A fitted model's guesses (not first-principles results).

TiSb on BAs(001) by ML-r2SCAN meta-GGA -> interface energy 0.79 J/m²
RuZn3 on InAlAs2(110) by ML-r2SCAN meta-GGA -> interface energy 0.87 J/m²
PtBi on 6H-SiC(0001) by ML-r2SCAN meta-GGA -> interface energy 0.83 J/m²
ZrPt3 on InGaAs2(001) by ML-r2SCAN meta-GGA -> interface energy 1.00 J/m²
interface between Co and CdTe(001) by ML-r2SCAN meta-GGA -> interface energy 1.94 J/m²
HfN on AlP(110) by ML-r2SCAN meta-GGA -> interface energy 1.41 J/m²
Zr3In on ZnS(110) by ML-r2SCAN meta-GGA -> interface energy -0.61 J/m²
interface between NbGe₂ and N-terminated diamond(111) by ML-r2SCAN meta-GGA -> interface energy 4.72 J/m²